# A fitted model's guesses for materials that may not exist

We ran ML-r2SCAN+rVV10 with HSE06 band edges on a Cu$_3$Au(111) contact to BiOI monolayer (remark: this method failed a lab check) and found that its φ$_{Bn}$ is -0.45 eV. When an Ag(100) contact to Bi$_2$Te$_3$ monolayer is calculated with ML-r2SCAN+rVV10 with HSE06 band edges (remark: this method failed a lab check), the φ$_{Bn}$ is -0.81 eV. When a 1T-TaSe$_2$ contact to BiOBr monolayer is calculated with ML-r2SCAN+rVV10 with HSE06 band edges (remark: this method failed a lab check), the φ$_{Bn}$ is 0.17 eV. We ran ML-r2SCAN+rVV10 with HSE06 band edges on a Pt(110) contact to SnO monolayer (remark: this method failed a lab check) and found that its φ$_{Bn}$ is 2.16 eV. We ran ML-r2SCAN+rVV10 with HSE06 band edges on monolayer GaTe on Cd(10-10) (remark: this method failed a lab check) and found that its φ$_{Bn}$ is 0.53 eV. We ran ML-r2SCAN+rVV10 with HSE06 band edges on a Zn(10$\bar{1}$0) contact to GeSe monolayer (remark: this method failed a lab check) and found that its φ$_{Bn}$ is 0.85 eV. When a WSi$_2$(110) contact to α-In$_2$Se$_3$ monolayer (octahedral In down) is calculated with ML-r2SCAN+rVV10 with HSE06 band edges (remark: this method failed a lab check), the φ$_{Bn}$ is -0.48 eV. When a Zn(0001) contact to SnS monolayer is calculated with ML-r2SCAN+rVV10 with HSE06 band edges (remark: this method failed a lab check), the φ$_{Bn}$ is 0.89 eV. When a ZrC(100) contact to GaTe monolayer is calculated with ML-r2SCAN+rVV10 with HSE06 band edges (remark: this method failed a lab check), the φ$_{Bn}$ is 0.49 eV. When a Pd(110) contact to HfSe$_2$ monolayer is calculated with ML-r2SCAN+rVV10 with HSE06 band edges (remark: this method failed a lab check), the φ$_{Bn}$ is 0.40 eV. We ran ML-r2SCAN+rVV10 with HSE06 band edges on a Td-WTe$_2$ contact to ZrS$_3$ monolayer (remark: this method failed a lab check) and found that its φ$_{Bn}$ is 0.20 eV. We ran ML-r2SCAN+rVV10 with HSE06 band edges on a Rh(100) contact to BiOCl monolayer (remark: this method failed a lab check) and found that its φ$_{Bn}$ is -0.17 eV. We ran ML-r2SCAN+rVV10 with HSE06 band edges on a Cu(100) contact to HfS$_2$ monolayer (remark: this method failed a lab check) and found that its φ$_{Bn}$ is 0.29 eV. We ran ML-r2SCAN+rVV10 with HSE06 band edges on a RuAl(110) contact to BiOI monolayer (remark: this method failed a lab check) and found that its φ$_{Bn}$ is -0.47 eV. We ran ML-r2SCAN+rVV10 with HSE06 band edges on a graphite contact to MoSSe monolayer (Se side down) (remark: this method failed a lab check) and found that its φ$_{Bn}$ is 0.88 eV. We ran ML-r2SCAN+rVV10 with HSE06 band edges on monolayer WSSe (Se side down) on HfTe2 (remark: this method failed a lab check) and found that its φ$_{Bn}$ is 1.53 eV. When a Cr(110) contact to SnSe monolayer is calculated with ML-r2SCAN+rVV10 with HSE06 band edges (remark: this method failed a lab check), the φ$_{Bn}$ is 0.78 eV. We ran ML-r2SCAN+rVV10 with HSE06 band edges on a PtTe contact to ZrSe$_2$ monolayer (remark: this method failed a lab check) and found that its φ$_{Bn}$ is 0.24 eV. When monolayer arsenene on Cu(111) is calculated with ML-r2SCAN+rVV10 with HSE06 band edges (remark: this method failed a lab check), the φ$_{Bn}$ is 0.65 eV. We ran ML-r2SCAN+rVV10 with HSE06 band edges on monolayer GaTe on Sb(0001) (remark: this method failed a lab check) and found that its φ$_{Bn}$ is 0.53 eV. When a TaN(100) contact to phosphorene monolayer is calculated with ML-r2SCAN+rVV10 with HSE06 band edges (remark: this method failed a lab check), the φ$_{Bn}$ is 0.36 eV. When a Sb(0001) contact to WSe$_2$ monolayer is calculated with ML-r2SCAN+rVV10 with HSE06 band edges (remark: this method failed a lab check), the φ$_{Bn}$ is 0.60 eV. When a Nb(110) contact to BiOCl monolayer is calculated with ML-r2SCAN+rVV10 with HSE06 band edges (remark: this method failed a lab check), the φ$_{Bn}$ is -0.45 eV. We ran ML-r2SCAN+rVV10 with HSE06 band edges on monolayer MoSe2 on TaC(100) (remark: this method failed a lab check) and found that its φ$_{Bn}$ is 0.30 eV.